ML-HSE06 hybrid DFT predicts that a francium interstitial (Fr$_\text{i}$) in Fr$_{2}$Ag$_{4}$S$_{3}$ in C2/m (remark: further charges may be stable) has a (1+/0) thermodynamic transition level above the valence band edge of 0.95 eV.